Q: What does ML-r2SCAN meta-GGA give for CaSr2Pt in P4/mmm, #123?
A: The Poisson ratio is 0.263.

Q: What does ML-r2SCAN meta-GGA give for La2Cr3W3 in P21/c?
A: The Poisson ratio is 0.316.

Q: What does ML-r2SCAN+U give for Ra2CrNbO6 in C2/m, #12?
A: The Poisson ratio is 0.262.

Task: estimate the ML-r2SCAN+rVV10 result for La8Ga3Bi9 in P4/n, #85.
Answer: Poisson ratio 0.270

Task: estimate the ML-r2SCAN meta-GGA result for LaZn4AgBi in R3m, #160.
Answer: Poisson ratio 0.368

Q: What does ML-r2SCAN+U give for Sr2Ni7F18 in P-1?
A: The Poisson ratio is 0.299.

Q: What does ML-r2SCAN meta-GGA give for Er4Ga9Al24 in P-1, #2?
A: The Poisson ratio is 0.325.

Task: estimate the ML-r2SCAN meta-GGA result for CaY4Sn2Mo8Ru in Cmmm, #65.
Answer: Poisson ratio 0.304

Task: estimate the ML-r2SCAN meta-GGA result for W4ReSi10 in Immm, #71.
Answer: Poisson ratio 0.178

Task: estimate the ML-r2SCAN meta-GGA result for La5PdGa4 in P4/mmm, #123.
Answer: Poisson ratio 0.321

Task: estimate the ML-r2SCAN meta-GGA result for Hf2Fe5Si2RuPt12 in P4_2mc, #105.
Answer: Poisson ratio 0.325

Q: What does ML-r2SCAN meta-GGA give for Y2TiN2 in Pbcm, #57?
A: The Poisson ratio is 0.230.

Task: estimate the ML-r2SCAN meta-GGA result for YMg4Sc3Cu4 in Imm2.
Answer: Poisson ratio 0.323

Task: estimate the ML-r2SCAN meta-GGA result for Hg2Sr5F14 in C2/c.
Answer: Poisson ratio 0.323

Task: estimate the ML-r2SCAN+rVV10 result for Li3PrS3 in R-3, #148.
Answer: Poisson ratio 0.245

Q: What does ML-r2SCAN meta-GGA give for MgCu8Si3AgB3 in C2/m, #12?
A: The Poisson ratio is 0.326.